Sn(100) deposited on TiSi(210) (FeB structure) by ML-r2SCAN+rVV10 (remark: this method failed a lab check) => work of separation 1.49 J/m^2
K(110) deposited on YVO<sub>4</sub>(100) (zircon structure) by ML-r2SCAN+rVV10 (remark: this method failed a lab check) => work of separation 0.73 J/m^2
CuZn(110) deposited on LaGaO<sub>3</sub>(100) (orthorhombic perovskite structure) by ML-r2SCAN+rVV10 (remark: this method failed a lab check) => work of separation 1.10 J/m^2
Al(001) on Ti2N(110) (anti-rutile structure) by ML-r2SCAN+rVV10 (remark: this method failed a lab check) => work of separation 3.04 J/m^2
Sn(100) deposited on LaAlO<sub>3</sub>(11−20) (rhombohedral perovskite structure) by ML-r2SCAN+rVV10 (remark: this method failed a lab check) => work of separation 0.75 J/m^2
AgMg(110) deposited on WB(110) (α-MoB structure) by ML-r2SCAN+rVV10 (remark: this method failed a lab check) => work of separation 2.35 J/m^2
Ru(0001) deposited on MgGa<sub>2</sub>O<sub>4</sub>(001) (spinel structure) by ML-r2SCAN+rVV10 (remark: this method failed a lab check) => work of separation 1.17 J/m^2
Sn(100) deposited on Al-terminated Nb<sub>2</sub>AlC(0001) (211 MAX structure) by ML-r2SCAN+rVV10 (remark: this method failed a lab check) => work of separation 1.87 J/m^2